NaCl (100) on top of YAlO$_{3}$ (001); ML-r2SCAN+rVV10 (remark: this method failed a lab check); W$_{sep}$ 0.58 J m⁻²